Formula  Symmetry  Case  Theory  Surface energy [J/m^2]
Fe₂B (iron hemiboride)  P4₂/mnm, no. 136  (101) face  ML-DFT-r2SCAN  2.67